Estimates for ideal, clean interfaces

[estimated r²SCAN+rVV10] TiSi2(010) [Fddd] on rhombohedral Al2O3(0001) (remark: this method failed a lab check: work of separation): work of separation W_sep = 1.19 J/m2
[estimated r²SCAN+rVV10] cubic HfMo2(100) on tetragonal CsAuCl3(001) (remark: this method failed a lab check: work of separation): work of separation W_sep = 1.22 J/m2
[estimated r²SCAN+rVV10] Hf(0001)/NaTaO3(001) (orthorhombic perovskite structure) interface (remark: this method failed a lab check: a work of adhesion's change between two substrates): work of separation W_sep = 2.39 J/m2
[estimated r²SCAN+rVV10] Be(0001)/Al-terminated Ti2AlN(0001) (211 MAX structure) interface (remark: this method has passed no lab check, and failed one on pairs that react): work of separation W_sep = 2.52 J/m2
[estimated r²SCAN+rVV10] tetragonal NbIr(110) on orthorhombic Cu3Al(100): work of separation W_sep = 3.91 J/m2
[estimated r²SCAN+rVV10] hexagonal TlInS2(0001) on orthorhombic InVO4(010): work of separation W_sep = 0.48 J/m2
[estimated r²SCAN+rVV10] orthorhombic Cu3Al(001) on hexagonal Nd(0001): work of separation W_sep = 2.61 J/m2
[estimated r²SCAN+rVV10] cubic Y2C3(100) on hexagonal PtSn(10-10): work of separation W_sep = 1.82 J/m2
[estimated r²SCAN+rVV10] P63/mmc Nd(0001) on Pm-3m TiTc(100): work of separation W_sep = 3.78 J/m2
[estimated r²SCAN+rVV10] cubic LaSb(100) on tetragonal NbRu(101): work of separation W_sep = 2.36 J/m2
[estimated r²SCAN+rVV10] hexagonal ScTe(10-10) on orthorhombic YSi(001): work of separation W_sep = 0.72 J/m2
[estimated r²SCAN+rVV10] tetragonal SrNb4O6(001) on cubic NiMnSb(100): work of separation W_sep = 2.25 J/m2
[estimated r²SCAN+rVV10] cubic AlP(111)A on rhombohedral BiI3(0001): work of separation W_sep = 0.39 J/m2
[estimated r²SCAN+rVV10] rhombohedral Ga2O3(0001) on monoclinic In2Ge2O7(010): work of separation W_sep = 2.09 J/m2
[estimated r²SCAN+rVV10] rhombohedral LaCuO3(11-20) on orthorhombic TaB(010): work of separation W_sep = 5.89 J/m2
[estimated r²SCAN+rVV10] P6/mmm CoSn(10-10) on I4/mmm MoSi2(001): work of separation W_sep = 2.85 J/m2